A fitted model's guesses for known or invented materials:

- Y3Mg3CoIrCu (P-6): ML-DFT-r2SCAN bulk modulus B0 72 GPa
- Ti3V2N4 (Cm): ML-DFT-r2SCAN bulk modulus B0 252 GPa